Values estimated by a neural network (not first-principles results)

## C2/c Cu6Sn5(110) on I4mm Pb2ZrTiO6(110) [perovskite (100)]
ML-r2SCAN+rVV10 results
remark: this method failed a lab check
work of separation (WoS): 0.98 J m-2

## MgGeO3 [C2/c], Mg vacancy, in the growth that favours it most
ML-r2SCAN with HSE06 band edges results
remark: further charges may be stable
E_form (EF at midgap): 3.28 eV